1. SrCa3Si2O8 [Pnma, #62], (100) surface plane: an ML model of the study of adsorption in HSE06+D4 (starting from r2SCAN's structures) adsorption energy E_ads of NH3 calculated using HSE06 with the D4 dispersion correction -1.13 eV
2. intermetallic Mg2In3Ag12Rh2 [P4332, #212], (100) surface plane: ML-DFT-r2SCAN r²SCAN ΔE_ads(H) -0.31 eV
3. nickel bismuth sulfide Ni2BiS [Pmma, #51], (100) surface plane: an ML model of the study of adsorption in HSE06+D4 (starting from r2SCAN's structures) ΔE_O* (HSE06+D4) 1.15 eV
4. lanthanum indium carbide La6In2C [Fm-3m, #225], (110) surface plane: ML-RPBE DFT (RPBE) adsorption energy for N* -2.13 eV
5. Ga3SbAs2 [Imm2, #44], (010) surface plane: ML-RPBE DFT (RPBE) adsorption energy for O* 1.09 eV
6. Cu2ScAlTe4 [P-1], (10-1) surface: ML-RPBE DFT (RPBE) adsorption energy for H* 0.61 eV
7. yttrium nickel hydride YNiH3 [Pm-3m, #221], (110) surface plane: ML-RPBE DFT (RPBE) adsorption energy for H* -0.39 eV
8. intermetallic Ba5Ga5Bi [P-6m2, #187], (20-21) surface plane: an ML model of the study of adsorption in HSE06 (starting from r2SCAN's structures) HSE06-calculated sulfur adsorption energy ΔE_S -2.37 eV
9. Ti7CN8 [Fm-3m, #225], (210) surface plane: an ML model of the study of adsorption in HSE06 (starting from r2SCAN's structures) HSE06-calculated nitrogen adsorption energy ΔE_N 0.03 eV
10. intermetallic YMgRhAu [F-43m, #216], (210) surface plane: ML-RPBE DFT (RPBE) adsorption energy for O* -1.27 eV
11. CdAlAsTe [Pmn21], (010) surface: an ML model of the study of adsorption in HSE06+D4 (starting from r2SCAN's structures) ΔE_O* (HSE06+D4) 1.59 eV
12. copper palladium telluride CuPd3Te6 [P-31m, #162], (10-10) surface plane: ML-RPBE ΔE_CO* (RPBE) -0.22 eV
13. tungsten indium carbide W3InC2 [P63/mmc, #194], (0001) surface plane: an ML model of the study of adsorption in HSE06+D4 (starting from r2SCAN's structures) ΔE_N* (HSE06+D4) -1.26 eV
14. Ba4HfTi2O10 [P21], (001) surface: an ML model of the study of adsorption in HSE06 (starting from r2SCAN's structures) HSE06 adsorption energy of CO -0.51 eV
15. mercury zinc sulfide Hg4ZnS5 [R3m, #160], (11-20) surface plane: ML-RPBE ΔE_CH3* (RPBE) 1.16 eV
16. Fe6Si4Sn2O21 [Pmn21], (010) surface: ML-RPBE DFT (RPBE) adsorption energy for O* 3.49 eV
17. ZrTi3Si4 [Pmmn], (112) surface: ML-RPBE ΔE_OH* (RPBE) -1.12 eV
18. gold ruthenium telluride Au2RuTe3 [P1, #1], (301) surface plane: ML-RPBE DFT (RPBE) adsorption energy for H* -0.08 eV
19. Nd10Zr3Ge6Au15C14 [C2/m], (100) surface: ML-RPBE DFT (RPBE) adsorption energy for N* 0.48 eV
20. titanium iron cobalt boride Ti21Fe4Co4B29 [P63/mmc, #194], (10-10) surface plane: ML-RPBE DFT (RPBE) adsorption energy for O* -2.43 eV
21. intermetallic CaY2Sn2 [P4/mbm, #127], (310) surface plane: an ML model of the study of adsorption in HSE06 (starting from r2SCAN's structures) HSE06 adsorption energy of OH -2.61 eV
22. molybdenum indium carbide Mo3In2C [P4132, #213], (110) surface plane: ML-DFT-r2SCAN r²SCAN ΔE_ads(O) -1.03 eV
23. technetium germanide Tc2Ge [Pnma, #62], (210) surface plane: an ML model of the study of adsorption in HSE06+D4 (starting from r2SCAN's structures) adsorption energy E_ads of OH calculated using HSE06 with the D4 dispersion correction -0.66 eV
24. lanthanum zirconium arsenide La3ZrAs2 [P4/nmm, #129], (110) surface plane: ML-RPBE DFT (RPBE) adsorption energy for Cl* -2.85 eV